Formula & Functional & Mass density [g/cm^3] \\
\hline
amorphous Si–La–Ta–O–N (18.4 at.% Si, 12.1 at.% La, 6.2 at.% Ta, 48.7 at.% O and 14.6 at.% N) & an ML model of a learned potential & 5.1 \\